Values estimated by a neural network for materials that may not exist (not simulated directly):

ML-r2SCAN gives a neutral O vacancy in Y3ScO6 in Ia-3 (O-rich) a defect formation energy of 6.90 eV.